{"formula": "tetragonal Zn2Pt3Ag", "sg": "P4/mmm, no. 123", "xc": "ML-DFT (r2SCAN)", "daylight transmission at 10 nm thickness [%]": 28.5}
{"formula": "CaMgNi4Ga2", "sg": "R-3m", "xc": "ML-DFT (r2SCAN)", "daylight transmission at 10 nm thickness [%]": 36.4}
{"formula": "monoclinic Ho2MnGe6", "sg": "C2/m, no. 12", "xc": "ML-DFT (r2SCAN)", "daylight transmission at 10 nm thickness [%]": 18.0}
{"formula": "hexagonal HfSe", "sg": "P6_3/mmc, no. 194", "xc": "ML-DFT (r2SCAN)", "daylight transmission at 10 nm thickness [%]": 27.9}
{"formula": "cubic Zr3Mn2Bi2Pd2Au12", "sg": "P-43m, no. 215", "xc": "ML-DFT (r2SCAN)", "daylight transmission at 10 nm thickness [%]": 22.6}
{"formula": "orthorhombic In2Pd3Pt4", "sg": "Fmmm, no. 69", "xc": "ML-DFT (r2SCAN)", "daylight transmission at 10 nm thickness [%]": 22.2}
{"formula": "rhombohedral Mg2Al3GaFeAu2", "sg": "R3, no. 146", "xc": "ML-DFT (r2SCAN)", "daylight transmission at 10 nm thickness [%]": 17.8}
{"formula": "primitive tetragonal LuRh4B4", "xc": "ML-DFT (r2SCAN)", "daylight transmission at 10 nm thickness [%]": 23.2}